Approximate values: calculated results with some random noise added.

Going by approximate PBE0, the transition level above valence band (+1/-1) for the strontium–chlorine complex (Sr_Zr–Cl_O) in m-ZrO2 (remark: Cl_O–Sr_Zr(+1) has rearranged away from the named sites; the host may rearrange around Cl_O–Sr_Zr(+1)) should be 1.74 eV.
For the transition level above valence band (+2/+1) of the magnesium–magnesium complex (Mg_Al–Mg_Al) in sapphire (Al2O3) (remark: the host may rearrange around Mg_Al–Mg_Al(+2)), approximate hybrid DFT (HSE06) yields about -0.12 eV.
According to approximate DFT (r2SCAN), the transition level above valence band (-1/-2) for the magnesium–boron complex (Mg_C–B_C) in cubic diamond (C) equals about 3.2 eV.
We report the approximate PBE0 transition level above valence band (0/-2) for the oxygen–lanthanum complex (O_i–La_Al) in α-Al2O3 (R-3c) as about 4.54 eV.
With approximate hybrid DFT (HSE06), the transition level above valence band (+1/0) for the vacancy–boron complex (V_Ge–B_Si) in zinc-blende SiGe (long-range-ordered alloy) (remark: B_Si–v_Ge(+1) can rearrange into a lower defect; B_Si–v_Ge(0) can rearrange into a lower defect; at or just beyond a band edge in HSE06) is about 0.6 eV.
Modelling the vacancy–zirconium complex (V_Ga–Zr_Ga) in β-Ga2O3 (remark: the host may rearrange around Zr_Ga–v_Ga(+1); Zr_Ga–v_Ga can rearrange into a lower defect) with approximate DFT (r2SCAN), one finds that the transition level above valence band (+1/0) is 0.1 eV.
Density functional theory with approximate PBE0 puts the transition level above valence band (+1/-1) for the hydrogen–tin complex (H_i–Sn_Hf) in monoclinic HfO2 at 4.18 eV.
For the tungsten–lutetium complex (W_Hf–Lu_Hf) in monoclinic HfO2, approximate DFT (r2SCAN) gives the transition level above valence band (+1/0) as about 2.6 eV.
For the yttrium–calcium complex (Y_Hf–Ca_Hf) in m-HfO2 (remark: the host may rearrange around Ca_Hf–Y_Hf(0); the host may rearrange around Ca_Hf–Y_Hf(-1)), we find the approximate PBE0 transition level above valence band (0/-1) to be 1.10 eV.
For the hydrogen–nitrogen complex (H_i–N_O) in ZnGaInO4 (P2/m, long-range-ordered alloy) (remark: N_O–H_i(+5) may not be converged), approximate hybrid DFT (HSE06) gives the transition level above valence band (+5/0) as about 0.64 eV.
The approximate DFT (r2SCAN) functional places the transition level above valence band (0/-1) for the scandium–calcium complex (Sc_Ga–Ca_Ga) in α-GaN at about 0.26 eV.
Within the approximate DFT (r2SCAN) approximation, the transition level above valence band (0/-1) for the indium–barium complex (In_Hf–Ba_Hf) in monoclinic HfO2 (remark: the host may rearrange around Ba_Hf–In_Hf(0); the host may rearrange around Ba_Hf–In_Hf(-1)) takes the value 0.68 eV.
This section concerns the sodium–gold complex (Na_i–Au_Si) in c-Si, whose transition level above valence band (-1/-2) in approximate hybrid DFT (HSE06) is 1.58 eV.
The approximate PBE0 number for the transition level above valence band (+1/0) of Hf on Si's site next to Si on N's site in beta-Si3N4 (P63/m) is about 3.3 eV.
Result for the fluorine–silver complex (F_O–Ag_Zn) in wurtzite ZnO, approximate hybrid DFT (HSE06) level, transition level above valence band (+1/0): 0.44 eV.
